compound; space group; theory; remark; predicted lowest direct energy gap with spin–orbit effects [eV]
HgTeS₂F; C2/m; ML-r2SCAN+rVV10; -; 1.2
LaCuTeAu; P2₁/c; ML-r2SCAN+rVV10; -; 0.4
germanium dibromide (GeBr₂); R3̄m; ML-DFT-HSE06; -; 3.0
In₃Se₂S₄; C2; ML-GW (G₀W₀@r2SCAN); -; 1.7
BiAg₉CoAs₃S₁₀; Pca2₁; ML-DFT-HSE06; -; 1.5
Li4Al3Ge3S12I; P-43n; ML-DFT-HSE06; -; 3.7
Mg₉Rb₂Cs₄Se₈S₄; P2₁; ML-r2SCAN+rVV10; -; 3.1
RbPrF4; Pnma; ML-DFT-HSE06; 4f levels left out; 8.9
Sr2Zn3(PO4)2(TeO3)2; P21/c; ML-DFT-HSE06; -; 5.5
phenakite-type lithium selenate; -; ML-DFT-r2SCAN; -; 5.0
ordered Cs₀.₅Rb₀.₅Te₀.₅Se₀.₅; P3m1; ML-DFT-HSE06; -; 1.7
NaTlTiF6; P312; ML-DFT-HSE06; -; 5.2
ordered GeSe₀.₂S₀.₈; Cm; ML-DFT-HSE06; -; 1.3
Na6Yb3ZnH3Cl14; P212121; ML-DFT-r2SCAN; -; 0.7
Pb5I2Cl8; R3m; ML-GW (G₀W₀@r2SCAN); -; 3.6
TlPa₂CsO₆; R3c; ML-DFT-HSE06; -; 4.0
Y6C3OSe2; C2/m; ML-DFT-HSE06; -; 0.5
Rb3IrI2Cl4O12; P21; ML-DFT-r2SCAN; -; 2.1
ScMgTlH₆; P3̄1c; ML-r2SCAN+rVV10; -; 2.2
MgCu₂I₃Cl; Cm; ML-DFT-HSE06; -; 3.2
PaO2Cl; Cmcm; ML-r2SCAN+rVV10; -; 2.7
ZnAgSF; P4/nmm; ML-DFT-r2SCAN; -; 1.3
Ag₂GeTeSe₂; Cmc2₁; ML-GW (G₀W₀@HSE06); -; 1.1
WAcN₃; P4mm; ML-DFT-HSE06; -; 1.3
titanium nitride fluoride (TiNF); F4̄3m; ML-DFT-r2SCAN; -; 1.7
UPb₂Rb₂S₆; C2/m; ML-DFT-HSE06; -; 1.9
SnB₂O₅; P2₁/c; ML-DFT-HSE06; -; 4.7
Nb₃PoIBr₃Cl₃; P1̄; ML-r2SCAN+rVV10; -; 1.0
OsYb₂H₆; Fm3̄m; ML-DFT-r2SCAN; -; 0.2
SnRb₂Te₄; P2₁/c; ML-DFT-HSE06; -; 1.6
Rb₆Zn₂Si₁₀PtO₂₇; P1̄; ML-DFT-r2SCAN; -; 3.1
Cd₂MgTeO₆; C2/c; ML-DFT-r2SCAN; -; 2.0